Machine-learning estimates, not calculations

surrogate r2SCAN+rVV10 gives P4/mmm Ba2Nb5O9(001) on Pm-3m ScPt3(110) an interface separation energy of 2.04 J m-2. surrogate r2SCAN+rVV10 predicts that a rhombohedral nickel carbide (11-23)/cubic hafnium nitride (100) stack has an interface separation energy of 3.19 J m-2.